Estimates, from a fitted model

Columns: ML-estimated Debye temperature [K]; ML-estimated thermal conductivity [W/(m K)]; ML-estimated atomic volume [Å³]
BaAs$_{2}$Pd is 241, 12.5, 23.8
SmV$_{6}$Sn$_{6}$ is 391, 3.21, 18.71
Ca$_{32}$Si$_{16}$O$_{63}$ is 601, 4.00, 12.98
LuNb$_{6}$In$_{6}$ is 307, 13.7, 20.4
ZrCaAs2 (P4/nmm) is 327, 5.00, 22.8
NdNiSi2 is 444, 25.0, 17.10
Ba$_{7}$Ta$_{3}$ is 107, 3.17, 43.1
Co2Sn3S3 is 344, 4.83, 18.81
Cu$_{2}$Ni$_{3}$Si is 414, 57, 11.12
TbB$_{2}$O$_{2}$ is 518, 8.5, 11.08
Mg$_{3}$In$_{12}$As$_{11}$P$_{3}$ is 253, 5.2, 26.8
Mn$_{4}$Re$_{7}$Ge$_{6}$ is 316, 7.4, 14.35
CrAs$_{0.6}$Sb$_{0.4}$ (P6$_{3}$/mmc) is 352, 10.0, 17.23
GeSO$_{4}$ is 291, 3.99, 13.70
Au$_{2}$Ti$_{2}$O$_{7}$ is 344, 4.68, 12.09
Ca$_{3}$Cd$_{9}$As$_{6}$P$_{2}$ is 252, 1.65, 23.5
Nd$_{2}$Ti$_{2}$S$_{7}$ is 327, 0.83, 20.5
RbSr$_{9}$GdCu$_{6}$S$_{17}$ is 279, 0.96, 22.8
ScPt$_{2}$ is 294, 13.3, 16.64
Au$_{0.36}$Pd$_{0.64}$Te$_{2}$ is 188, 11.3, 25.2
In$_{0.1}$Mg$_{0.9}$ is 333, 54, 23.1
CaCu2As1.34Sb0.66 is 245, 12.4, 18.95
GaSnAs$_{14}$ is 251, 1.49, 24.3
SiPW is 529, 23.3, 14.21